Estimates, from a fitted model

Columns: ML-estimated energy gap [eV]; ML-estimated Debye temperature [K]; ML-estimated melting point [K]
Sr2CrZnO6, 1.72, 383, 1545
Ga1.8In0.2O3, 4.64, 523, 1922
Mn0.5Mg0.5SnN2, 1.53, 519, 1630
Ge0.09TePb0.91, 0.30, 170, 1119
Ba0.99Mn0.01O, 3.92, 280, 2109
Y0.03Sc0.97TlS2, 1.52, 253, 1530
ScAg(IrSe3)2, 0.45, 205, 1414
NaLiCrS4, 1.52, 266, 825
SmTlO2, 2.70, 240, 1627
GaS0.1Se0.9, 2.13, 216, 1215
Pr4TaAgS4O11, 3.01, 343, 1528
CaTiFe2S5, 0.57, 340, 1378
Na2Ga2SiSe6, 2.90, 197, 923
Ba3Ta2ZnO8.94Se0.06, 4.20, 348, 2059
Li2.1As0.2Se0.8, 2.84, 409, 1430
KGd(BrO3)4, 4.85, 240, 678